| Compound | Symmetry | Theory | Result |
|---|---|---|---|
| Pd₆CuGa₂ | No. 189 | ML-r2SCAN | minimum Drude plasma frequency over polarization directions 4.97 eV |
| GdNi2Bi2 | I4/mmm | ML-r2SCAN | unscreened Drude plasma frequency ħω_p 3.93 eV |